Properties predicted by machine learning for known or invented materials (not calculations)

cubic Rb2Te(111) with a hexagonal Nb3S4(10-10) overlayer by ML-r²SCAN+rVV10 with HSE06 band edges (remark: this method failed a lab check) => Schottky barrier Φp 1.74 eV
trigonal UAg2P2 (#164) by ML-DFT (r2SCAN) => unscreened free-carrier plasma energy ħω_p 1.85 eV